AlGaCuSr (space group R3m, #160) was studied in ML-DFT-r2SCAN, where its G equals 36.8 GPa.

Pa3Cs8PCl20O4 (space group P1, #1) was studied in ML-r²SCAN+rVV10, where its G equals 6.0 GPa.

AlB22P3PtSe5 (space group Pca21, #29) was studied in ML-r²SCAN+rVV10, where its G equals 92 GPa.

Within ML-DFT-r2SCAN, Ga2Y5C6N (space group F-43m, #216) is found to have a G of 86 GPa.